# A fitted model's guesses for known or invented materials (not first-principles results)

In0.5Ga0.5As/In0.1875Ga0.8125As on GaP0.375Sb0.625(110); ML-HSE06+SOC; predicted first layer's gap 0.67 eV
Hg0.6875Cd0.0625Mg0.25S0.6875Te0.3125/ZnSe1−xTex (x = 0.875) heterostructure, (001) orientation, at the in-plane lattice constant of MgSe0.5625Te0.4375; ML-HSE06+SOC; predicted first layer's gap 0.59 eV
Si1−xGex (x = 0.9375)/Ge1−xSix (x = 0.03125) heterostructure, (001) orientation, at the in-plane lattice constant of InP0.6875Sb0.3125; ML-HSE06+SOC; predicted first layer's gap 0.153 eV
In0.125Al0.1875Ga0.6875N/In0.375Al0.5625Ga0.0625N on AlN(0001); ML-HSE06+SOC; predicted first layer's gap 2.98 eV
Si1−xGex (x = 0.5)/Si1−xGex (x = 0.90625) heterostructure, (001) orientation, at the in-plane lattice constant of GaP; ML-HSE06+SOC; predicted first layer's gap 0.95 eV
Al0.5625Ga0.4375N/Mg0.125Zn0.875O on Cd0.125Zn0.875O(0001); ML-HSE06+SOC; predicted first layer's gap 3.52 eV
AlAs1−xPx (x = 0.375)/AlAs1−xPx (x = 0.1875) heterostructure, (001) orientation, at the in-plane lattice constant of GaP; ML-HSE06+SOC; predicted first layer's gap 1.76 eV
HgxCd1−xTe (x = 0.375)/CdxMg1−xTe (x = 0.875) heterostructure, (110) orientation, at the in-plane lattice constant of CdTe; ML-HSE06+SOC; predicted first layer's gap 0.57 eV
In0.6875Al0.3125As0.875Sb0.125/InAs1−xSbx (x = 0.25) heterostructure, (001) orientation, at the in-plane lattice constant of AlSb; ML-HSE06+SOC; predicted first layer's gap 0.463 eV
In0.625Ga0.375As0.0625P0.9375/Al0.3125Ga0.6875As on GaAs(110); ML-HSE06+SOC; predicted first layer's gap 1.68 eV
AlxGa1−xAs (x = 0.3125)/AlxGa1−xAs (x = 0.75) heterostructure, (001) orientation, at the in-plane lattice constant of GaAs; ML-HSE06+SOC; predicted first layer's gap 1.72 eV
ZnxCd1−xTe (x = 0.125)/InSb heterostructure, (110) orientation, at the in-plane lattice constant of InSb; ML-HSE06+SOC; predicted first layer's gap 1.21 eV